Machine-learning estimates, not calculations

compound, symmetry, system, method, remark, result
In2O3, Ia-3, "Pd migration by the interstitial mechanism, bixbyite, charge +4", ML-predicted r²SCAN, -, migration barrier 1.75 eV
zincblende InP, F-43m, sodium in an interstitial position next to an antimony-for-indium substitution, ML-estimated HSE, -, E_b for E_F = E_v + E_g/2 (positive = bound) -0.46 eV
wurtzite GaN, P63mc, Sc on Ga's site next to W on Ga's site, ML-HSE, -, "E_b for p-type limit, E_F = E_v (positive = bound) 0.08 eV"
zincblende Si0.5Ge0.5, -, "sulfur-for-silicon substitution next to an iodine-for-silicon substitution, ordered alloy", ML-predicted HSE, shallow levels aren't counted, ε(2+/1+) − E_v 0.38 eV